At the ML-r2SCAN level, the (010) surface of CuTa2O6 [P21/c] (from the bulk band edges) shows a VBM depth below vacuum of 7.04 eV.

At the ML-HSE06 level, the (001) surface of Ra3Nb2B6O4F26 [P21/c] (from the bulk band edges) shows a VBM depth below vacuum of 10.55 eV.

According to ML-HSE06, the (021) facet of monoclinic S6 Sr1 W2 [C2/m] (from the bulk band edges) has a VBM depth below vacuum of 5.78 eV.

At the ML-HSE06 level, the (001) surface of BaCo2Nb2O8 [I41/acd] (from the bulk band edges) shows a VBM depth below vacuum of 6.49 eV.